# Approximate values from a learned model for possibly hypothetical materials (not simulated directly)

Sr3HfSi2O9 in P21/c, #14 | ML-r2SCAN shifted to the HSE06 gap | efficiency of an ideal solar cell 0.5 μm thick by direct absorption 0 %
Nb6Bi2Te in P4332, #212 | ML-r²SCAN | colour CIELAB (L*) 79
K3MoS4 in P1, #1 | ML-r2SCAN+U and HSE06 | ionic permittivity 3.8
Zr3NbV8 in R3m, #160 | ML-r²SCAN | resistivity times mean free path 15 ×10⁻¹⁶ Ω m²